{"compound": "Nb3Rh/gallium phosphide (001) Schottky junction", "method": "ML-r2SCAN with HSE06 band edges", "remark": "this method failed a lab check", "electron barrier [eV]": 1.09}
{"compound": "cobalt/germanium (110) Schottky junction", "method": "ML-r2SCAN with HSE06 band edges", "remark": "this method failed a lab check", "electron barrier [eV]": 0.55}
{"compound": "aluminum/diamond (001) Schottky junction", "method": "ML-r2SCAN with HSE06 band edges", "remark": "this method failed a lab check", "electron barrier [eV]": 4.55}
{"compound": "dimolybdenum boride/indium arsenide (001) Schottky junction", "method": "ML-r2SCAN with HSE06 band edges", "remark": "this method failed a lab check", "electron barrier [eV]": -0.36}
{"compound": "Er5Ga3/4H-SiC (000-1) Schottky junction", "method": "ML-r2SCAN with HSE06 band edges", "remark": "this method failed a lab check; 4f levels left out", "electron barrier [eV]": 1.83}
{"compound": "vanadium disilicide/α-Ga2O3 (0001) Schottky junction", "method": "ML-r2SCAN with HSE06 band edges", "remark": "this method failed a lab check", "electron barrier [eV]": 0.35}
{"compound": "ScSn2/aluminum nitride (0001) Schottky junction", "method": "ML-r2SCAN with HSE06 band edges", "remark": "this method failed a lab check", "electron barrier [eV]": 2.41}
{"compound": "platinum ditelluride/3C-SiC (110) Schottky junction", "method": "ML-r2SCAN with HSE06 band edges", "remark": "this method failed a lab check", "electron barrier [eV]": 0.50}
{"compound": "WB on InP(001)", "method": "ML-r2SCAN with HSE06 band edges", "remark": "this method failed a lab check", "electron barrier [eV]": 0.38}
{"compound": "YNi3/AlGaN2 (10-10) Schottky junction", "method": "ML-r2SCAN with HSE06 band edges", "remark": "this method failed a lab check", "electron barrier [eV]": 2.11}
{"compound": "ScAg/AlGaSb2 (001) Schottky junction", "method": "ML-r2SCAN with HSE06 band edges", "remark": "this method failed a lab check", "electron barrier [eV]": 0.23}
{"compound": "palladium diantimonide/silicon (001) Schottky junction, with interfacial N", "method": "ML-r2SCAN with HSE06 band edges", "remark": "this method failed a lab check", "electron barrier [eV]": 0.66}